Neural-network predictions for possibly hypothetical materials (not first-principles results)

ML-r2SCAN+rVV10 with HSE06 band edges gives Cu (110) [Fm3̄m] on top of CaO (100) [Fm3̄m], fit 2 (remark: this method failed a lab check) an electron barrier of 2.2 eV.
ML-r2SCAN+rVV10 with HSE06 band edges predicts that Cu₂SnTe₃ (010) [Imm2] on top of ZrO₂ (110) [P2₁/c] (remark: this method failed a lab check) has an electron barrier of 2.1 eV.
ML-r2SCAN+rVV10 with HSE06 band edges predicts that P63/mmc Ti2InN(0001) on I41/amd YVO4(100) (remark: this method failed a lab check) has an electron barrier of 0.4 eV.
ML-r2SCAN+rVV10 with HSE06 band edges gives Pm-3m ThTe(110) on P3121 BaZnO2(0001) (remark: this method failed a lab check) an electron barrier of 0.2 eV.
ML-r2SCAN+rVV10 with HSE06 band edges predicts that TbMg (100) [Pm3̄m] on top of CaS (100) [Fm3̄m] (remark: this method failed a lab check; 4f levels left out) has an electron barrier of 0.2 eV.
ML-r2SCAN+rVV10 with HSE06 band edges gives MgPd (111) [Pm3̄m] on top of Sb₂Te₂Se (0001) [R3̄m] (remark: this method failed a lab check) an electron barrier of -0.2 eV.
ML-r2SCAN+rVV10 with HSE06 band edges predicts that Be (0001) [P6₃/mmc] on top of BaAgSb (101̄0) [P6₃/mmc] (remark: this method failed a lab check) has an electron barrier of 0.6 eV.
ML-r2SCAN+rVV10 with HSE06 band edges gives P6/mmm YSi2(11-20) on P63cm GdInO3(10-10) (remark: this method failed a lab check; 4f levels left out) an electron barrier of 0.2 eV.
ML-r2SCAN+rVV10 with HSE06 band edges predicts that NbP (001) [I4₁md] on top of Ba₄As₂O (101) [I4/mmm] (remark: this method failed a lab check) has an electron barrier of -0.1 eV.
ML-r2SCAN+rVV10 with HSE06 band edges predicts that Zr₅Te₄ (110) [I4/m] on top of AlSb (110) [F4̄3m] (remark: this method failed a lab check) has an electron barrier of 0.9 eV.
ML-r2SCAN+rVV10 with HSE06 band edges gives NbN (101̄0) [P6̄m2] on top of RbSmO₂ (0001) [R3̄m] (remark: this method failed a lab check; 4f levels left out) an electron barrier of 4.3 eV.
ML-r2SCAN+rVV10 with HSE06 band edges predicts that TaP (001) [I4₁md] on top of KAs (001) [P2₁2₁2₁] (remark: this method failed a lab check) has an electron barrier of 0.6 eV.
ML-r2SCAN+rVV10 with HSE06 band edges predicts that P4/mmm NbIr(101) on P-3m1 SrZn2As2(0001) (remark: this method failed a lab check) has an electron barrier of 0.5 eV.
ML-r2SCAN+rVV10 with HSE06 band edges predicts that AuSn₄ (110) [Ccce] on top of CaO (100) [Fm3̄m] (remark: this method failed a lab check) has an electron barrier of 2.4 eV.
ML-r2SCAN+rVV10 with HSE06 band edges gives IrSi (010) [Pnma] on top of InGaP₂ (100) [P4̄m2] [zincblende (110)], fit 3 (remark: this method failed a lab check) an electron barrier of 0.9 eV.
ML-r2SCAN+rVV10 with HSE06 band edges predicts that Pd₅B₂ (100) [C2/c] on top of ScN (100) [Fm3̄m] (remark: this method failed a lab check) has an electron barrier of 0.1 eV.
ML-r2SCAN+rVV10 with HSE06 band edges predicts that Ru (0001) [P6₃/mmc] on top of CdBr₂ (0001) [P6₃mc] [4H polytype] (remark: this method failed a lab check) has an electron barrier of 0.2 eV.
ML-r2SCAN+rVV10 with HSE06 band edges predicts that YSi₂ (101̄0) [P6/mmm] on top of MgAs₄ (100) [P4₁2₁2] (remark: this method failed a lab check) has an electron barrier of 0.9 eV.
ML-r2SCAN+rVV10 with HSE06 band edges predicts that SrTl (110) [Pm3̄m] on top of HfZrO₄ (001) [P1̄] [baddeleyite (001)] (remark: this method failed a lab check) has an electron barrier of 0.8 eV.
ML-r2SCAN+rVV10 with HSE06 band edges predicts that YSi₂ (101) [I4₁/amd] on top of Ca₂ZnN₂ (001) [I4/mmm] (remark: this method failed a lab check) has an electron barrier of 0.5 eV.
ML-r2SCAN+rVV10 with HSE06 band edges predicts that LaSn₃ (111) [Pm3̄m] on top of BeO (112̄0) [P6₃mc] (remark: this method failed a lab check) has an electron barrier of 4.6 eV.
ML-r2SCAN+rVV10 with HSE06 band edges gives Co₂MnSi (110) [Fm3̄m] on top of InGaZnO₄ (112̄0) [R3m] (remark: this method failed a lab check) an electron barrier of 0.1 eV.
ML-r2SCAN+rVV10 with HSE06 band edges gives CuMnAs (001) [P4/nmm] on top of AgScSe₂ (101̄2) [P3̄m1] (remark: this method failed a lab check) an electron barrier of 0.5 eV.
ML-r2SCAN+rVV10 with HSE06 band edges gives Mo₂C (101) [Pbcn] on top of ZnAl₂S₄ (100) [Fd3̄m] (remark: this method failed a lab check) an electron barrier of 1.1 eV.